Surrogate-model predictions for possibly hypothetical materials (not simulated directly)

ML-HSE06+SOC run on Al₀.₆₈₇₅Ga₀.₃₁₂₅Sb/AlSb heterostructure, coherently strained to (110)-oriented GaSb (remark: this method failed a lab check) finished: valence band offset (Al₀.₆₈₇₅Ga₀.₃₁₂₅Sb relative to AlSb) = 0.1 eV
ML-HSE06+SOC run on In₀.₃₁₂₅Al₀.₁₈₇₅Ga₀.₅N/In₀.₁₈₇₅Al₀.₈₁₂₅N heterostructure, coherently strained to (0001)-oriented AlN (remark: this method failed a lab check) finished: valence band offset (In₀.₃₁₂₅Al₀.₁₈₇₅Ga₀.₅N relative to In₀.₁₈₇₅Al₀.₈₁₂₅N) = 0.6 eV
ML-HSE06+SOC run on Hg₀.₃₇₅Cd₀.₁₂₅Mg₀.₅Te/CdS₀.₂₅Te₀.₇₅ heterostructure, coherently strained to (001)-oriented Zn₀.₇₅Cd₀.₂₅Te (remark: this method failed a lab check) finished: valence band offset (Hg₀.₃₇₅Cd₀.₁₂₅Mg₀.₅Te relative to CdS₀.₂₅Te₀.₇₅) = 0.1 eV
ML-HSE06+SOC run on In₀.₆₂₅Ga₀.₃₇₅P/Hg₀.₃₁₂₅Zn₀.₆₈₇₅S₀.₁₂₅Se₀.₈₇₅ heterostructure, coherently strained to (110)-oriented Ge (remark: this method failed a lab check) finished: valence band offset (In₀.₆₂₅Ga₀.₃₇₅P relative to Hg₀.₃₁₂₅Zn₀.₆₈₇₅S₀.₁₂₅Se₀.₈₇₅) = 0.1 eV
ML-HSE06+SOC run on Cd₀.₄₃₇₅Mg₀.₅₆₂₅S/Si₀.₉₆₈₇₅Sn₀.₀₃₁₂₅ heterostructure, coherently strained to (110)-oriented Si (remark: this method failed a lab check) finished: valence band offset (Cd₀.₄₃₇₅Mg₀.₅₆₂₅S relative to Si₀.₉₆₈₇₅Sn₀.₀₃₁₂₅) = -1.8 eV
ML-HSE06+SOC run on CdTe/Cd₀.₁₈₇₅Mg₀.₈₁₂₅Se₀.₁₈₇₅Te₀.₈₁₂₅ heterostructure, coherently strained to (001)-oriented CdTe (remark: this method failed a lab check) finished: valence band offset (CdTe relative to Cd₀.₁₈₇₅Mg₀.₈₁₂₅Se₀.₁₈₇₅Te₀.₈₁₂₅) = 0.5 eV
ML-HSE06+SOC run on Hg₀.₁₂₅Cd₀.₈₇₅S/In₀.₁₈₇₅Al₀.₀₆₂₅Ga₀.₇₅Sb heterostructure, coherently strained to (001)-oriented InP (remark: this method failed a lab check) finished: valence band offset (Hg₀.₁₂₅Cd₀.₈₇₅S relative to In₀.₁₈₇₅Al₀.₀₆₂₅Ga₀.₇₅Sb) = -2.1 eV
ML-HSE06+SOC run on Al₀.₂₅Ga₀.₇₅As/InP heterostructure, coherently strained to (001)-oriented GaP (remark: this method failed a lab check) finished: valence band offset (Al₀.₂₅Ga₀.₇₅As relative to InP) = 0.2 eV
ML-HSE06+SOC run on AlAs₀.₁₂₅Sb₀.₈₇₅/AlAs heterostructure, coherently strained to (001)-oriented InP (remark: this method failed a lab check) finished: valence band offset (AlAs₀.₁₂₅Sb₀.₈₇₅ relative to AlAs) = 0.8 eV
ML-HSE06+SOC run on In₀.₁₈₇₅Ga₀.₈₁₂₅As/ZnSe heterostructure, coherently strained to (001)-oriented GaAs (remark: this method failed a lab check) finished: valence band offset (In₀.₁₈₇₅Ga₀.₈₁₂₅As relative to ZnSe) = 1.0 eV
ML-HSE06+SOC run on Zn₀.₁₈₇₅Cd₀.₈₁₂₅Te/MgTe heterostructure, coherently strained to (001)-oriented Cd₀.₃₇₅Mg₀.₆₂₅Te (remark: this method failed a lab check) finished: valence band offset (Zn₀.₁₈₇₅Cd₀.₈₁₂₅Te relative to MgTe) = 0.7 eV
ML-HSE06+SOC run on AlAs₀.₃₁₂₅P₀.₅₆₂₅Sb₀.₁₂₅/ZnSe₀.₃₇₅Te₀.₆₂₅ heterostructure, coherently strained to (001)-oriented GaAs (remark: this method failed a lab check) finished: valence band offset (AlAs₀.₃₁₂₅P₀.₅₆₂₅Sb₀.₁₂₅ relative to ZnSe₀.₃₇₅Te₀.₆₂₅) = -0.4 eV
ML-HSE06+SOC run on Ge/Si0.59375Ge0.40625 on GaAs(110) (remark: this method failed a lab check) finished: valence band offset (Ge relative to Si₀.₅₉₃₇₅Ge₀.₄₀₆₂₅) = 0.4 eV
ML-HSE06+SOC run on ZnS₀.₃₇₅Te₀.₆₂₅/InP heterostructure, coherently strained to (001)-oriented InP₀.₂₅Sb₀.₇₅ (remark: this method failed a lab check) finished: valence band offset (ZnS₀.₃₇₅Te₀.₆₂₅ relative to InP) = 0.1 eV
ML-HSE06+SOC run on ZnS₀.₆₂₅Te₀.₃₇₅/Al₀.₈₁₂₅Ga₀.₁₈₇₅As₀.₅P₀.₅ heterostructure, coherently strained to (001)-oriented ZnSe (remark: this method failed a lab check) finished: valence band offset (ZnS₀.₆₂₅Te₀.₃₇₅ relative to Al₀.₈₁₂₅Ga₀.₁₈₇₅As₀.₅P₀.₅) = 0.1 eV
ML-HSE06+SOC run on GaAs₀.₆₂₅Sb₀.₃₇₅/In₀.₂₅Al₀.₇₅As heterostructure, coherently strained to (001)-oriented GaSb (remark: this method failed a lab check) finished: valence band offset (GaAs₀.₆₂₅Sb₀.₃₇₅ relative to In₀.₂₅Al₀.₇₅As) = 0.6 eV